Values estimated by a neural network for possibly hypothetical materials (not calculations)

We ran ML-r2SCAN on Y3Au2 on CdZnTe2(110) and found that its interface energy is -0.9 J/m².